Surrogate-model predictions

| Crystal | Symmetry | System | Functional | Result |
|---|---|---|---|---|
| litharge-type SnO | - | C on Sn's site next to interstitial F | ML-HSE06 | binding energy (positive if they attract) (between neutral defects) 0.97 eV |
| o-HfO2 | Pca21 | In on Hf's site next to Sr on Hf's site | surrogate HSE06 | neutral complex dissociation energy 0.68 eV |
| CuAu-I ordered InGaAs2 | - | Cu on In's site next to Zn on Ga's site, an ordered alloy | ML-estimated HSE06 | complex binding energy, Cu_In(0) + Zn_Ga(-1) + h⁺ → Cu_In–Zn_Ga(0) 0.14 eV |
| β-Si3N4 | - | Mn_i-O_i pair | ML-HSE06 | binding energy for all-neutral constituents 3.32 eV |